Approximate values from a learned model for real and hypothetical materials

Formula; Space group; Functional; B0 [GPa]
Ba₆B₉P₃C₂N₁₈; Cmcm; ML-r²SCAN; 108
Nb₂VC₂; R-3; ML-r²SCAN; 242
LaMgAg2Au4; C2; ML-r²SCAN; 93
In2Si9Ru10Au3; C2221; ML-r²SCAN; 195
CaPb2SnSe4; P4/mmm; ML-r2SCAN+rVV10; 54
ZnCoF6; R-3; ML-r2SCAN+U; 43.6
La2PdZn3In4; P-4m2; ML-r²SCAN; 73
Ca2Ni4GaGe3; P-4m2; ML-r²SCAN; 107